Estimates, from a fitted model

Columns: ML-estimated E_g [eV]; ML-estimated electronic dielectric constant; ML-estimated formation enthalpy [eV/at.]; ML-estimated shear modulus G [GPa]; ML-estimated Debye θ [kelvins]
RbSbP2S6, 2.85, 5.3, -0.59, 10, 200
Tl2Cu2SnSeS3, 1.25, 9.3, -0.38, 18, 200
Nd4(GeTe4)3, 0.49, 12.6, -0.95, 19, 180
Al2FeS4, 1.93, 5.9, -1.15, 30, 370
Sb2S0.02Te2.98, 0.26, 48.7, -0.12, 18, 160
InCuCd2S4, 1.59, 6.0, -0.68, 21, 240
H2MnS3 (P321), 2.27, 5.6, -0.43, 15, 280
Gd2TiPbO6, 3.30, 5.3, -3.13, 58, 350
Cd0.94Zn0.06O, 2.57, 5.2, -1.35, 47, 340
Al0.07Cd0.93Sb0.45Te0.55, 0.86, 9.6, -0.33, 16, 170
Ag2PtO3, 1.00, 7.9, -0.39, 25, 210
Zn1.96Cd1.04P2, 1.06, 13.0, -0.30, 31, 290
PSb3Pb4S8Cl4, 2.01, 7.5, -0.62, 14, 180
KSiB3O7, 7.41, 2.42, -2.81, 47, 600
BaH9Mn (P63/mmc), 2.60, 3.87, -0.18, 19, 350
BaP2SeO8, 5.22, 2.94, -2.36, 24, 320
Bi0.3Sb0.7TeI, 0.77, 12.8, -0.22, 11, 130
EuLiCr2O8, 1.94, 4.23, -2.28, 28, 350
GaS0.05Se0.95, 2.12, 7.3, -0.89, 19, 210
In4Sb0.03Bi2.97S10, 1.43, 9.1, -0.54, 21, 210
Ga1.9Cu0.21Se2.79, 1.93, 6.8, -0.75, 23, 240
CsPrO2, 3.97, 3.87, -2.83, 35, 270
Eu0.94Sr0.06Cu2GeSe4, 1.85, 8.2, -0.84, 22, 220
Sr0.8La0.2Ti0.71Fe0.29O3 (Pm-3m), 2.41, 5.1, -3.22, 80, 520
TlFe5Se8, 0.54, 11.3, -0.38, 20, 220
BaMg5GaSn3N9, 2.22, 5.2, -0.66, 68, 470
HfSeO5, 4.87, 3.14, -2.07, 40, 350
BaH4Te4Cl6, 2.57, 4.41, -0.82, 7.2, 160
HgAsSe, 0.91, 12.2, -0.15, 14, 150
Pb2Ti3.95Hf0.05O9F2, 3.04, 5.3, -2.88, 54, 400
FePd3O4 (Pm-3n), 0.54, 11.0, -0.90, 50, 370
Sr2Ca2B4O10, 6.26, 2.80, -3.13, 39, 460